{"compound": "CrGe (chromium monogermanide)", "space_group": "Amm2", "method": "ML-r2SCAN meta-GGA", "Debye-averaged speed of sound [km s⁻¹]": 3.6}
{"compound": "TaRhPt4", "space_group": "C2/m", "method": "ML-r2SCAN meta-GGA", "Debye-averaged speed of sound [km s⁻¹]": 2.6}
{"compound": "LiCuAsO4", "space_group": "I-4", "method": "ML-r2SCAN meta-GGA", "Debye-averaged speed of sound [km s⁻¹]": 3.2}
{"compound": "Ga8Bi3Sb5", "space_group": "P1", "method": "ML-r²SCAN+rVV10", "Debye-averaged speed of sound [km s⁻¹]": 2.4}